The following values are all machine-learning estimates of the named functional's results, rather than calculations or measurements. Some random noise has been added.

Within ML-estimated HSE06, the pairing energy (isolated neutral defects minus neutral pair, positive if bound) for the nearest-neighbour pair of a single Mn adatom and Se at a site normally held by S in monolayer MoS2 comes to 0.6 eV.
[ML-estimated r2SCAN+rVV10] The relaxed interfacial work of separation for the Au(111)/Mo-ended rhombohedral MoB2-type MoB2(0001) interface after the addition of 3.6e14 F atoms per square centimetre (remark: this method has passed no lab check, and failed one on pairs that react) is about 2.4 J/m².
Question: For a single C interstitial immediately neighbouring an interstitial F atom in Ge, what is the pairing energy (isolated neutral defects minus neutral pair, positive if bound) in ML-estimated HSE06? Answer: 1.9 eV.
Density functional theory with ML-estimated r2SCAN puts the segregation energy (final minus initial energy as the dopant leaves the semiconductor interior for the best interface site) for P occupying one Si site at the Si(001) face beneath a layer of Zr5Ge3 (remark: an idealized interface) at -1.10 eV.
What does ML-estimated HSE06 give for the defect-pair binding energy of the nearest-neighbour configuration of the Ti interstitial and a single Si atom replacing Ga in In0.5Ga0.5As, with In and Ga in alternate (001) planes (the real alloy is mostly random) (remark: all defects neutral)? 0.07 eV.
For a system consisting of Zr on the Ge sublattice directly beside Bi occupying one Ge site in germanium, the ML-estimated HSE06 defect binding energy (pair and separate parts all uncharged, positive means bound) is 1.31 eV.
The short answer is that the ML-estimated HSE06 neutral binding energy (referenced to the two isolated neutral defects, positive if pairing is favoured) for monolayer MoTe2 containing one C atom in place of a host Mo atom and Bi on the Mo sublattice as nearest neighbours is 1.2 eV.
For the dopant segregation energy of an interface between VSi2 and Si(110) containing Sb substituting for Si (remark: an idealized interface), ML-estimated r2SCAN yields about -0.9 eV.
[ML-estimated HSE06] The interstitial trapping energy for the H_i defect held at a dopant-vacancy complex of composition Al4V in silicon (remark: all defects neutral) is about 1.92 eV.
The short answer is that the ML-estimated r2SCAN relaxed separation work for the interface between Cd(0001) and B-ended aluminium diboride-type ZrB2(0001) containing O at an areal density of 11.5 nm^-2 (remark: not checked against measurements) is 0.2 J/m².
What does ML-estimated HSE06 give for the pairwise binding energy of the Mo_C substitutional defect immediately neighbouring Ti at a site normally held by C in diamond (remark: all defects neutral)? 1.4 eV.
The value we adopt for the ML-estimated HSE06 pair binding energy (neutral charge states, negative if unbound) of a defect pair in GaSb with Be at a site normally held by Ga next to an interstitial Ni atom is 0.75 eV.
For the first-neighbour pair formed by Sb at a site normally held by Hf and Zn substituting for Si in hafnon, HfSiO4, the binding energy (neutral pair relative to its separate neutral parts, positive if bound) at the ML-estimated HSE06 level of theory is 6.15 eV.
The ML-estimated HSE06 result for the pair binding energy of the S interstitial adjacent to substitutional Zr on the B site in BAs (remark: all defects neutral) is about 3.5 eV.
In ML-estimated r2SCAN, the interface segregation energy (referenced to the dopant inside the semiconductor, negative if the best interface site attracts it) associated with the Ni3Si (Cu3Au type)/Ge(110) interface with a substitutional S atom (remark: an idealized interface) is -2.5 eV.
